Properties predicted by machine learning for known or invented materials (not simulated directly)

compound & space group & system & method & result \\
\hline
PtDySi & P$\bar{6}$2m, no. 189 & - & ML-r2SCAN meta-GGA & shear modulus G 67 GPa \\
Ga$_2$Zn$_3$Ti$_2$Sc$_2$O$_{13}$ & C2/c, no. 15 & - & ML-PBE0 & predicted energy gap 5.09 eV \\
ScInAg$_2$Te$_4$ & I$\bar{4}$2m, no. 121 & (001) facet, from the bulk band edges & ML-r2SCAN+rVV10 & IP 5.57 eV \\
C & P63/mmc & dilute Sc solute & ML-r2SCAN+rVV10 & solution energy referenced to the solute's elemental chemical potential 5.05 eV \\